Predictions of a model fitted to DFT for known or invented materials (not calculations).

compound & space group & theory & α$_{V}$/3 at room temperature (r2SCAN) [ppm/K] \\
\hline
Sb2O3 & C2/c & ML-r2SCAN, quasi-harmonic to first order & 15.0 \\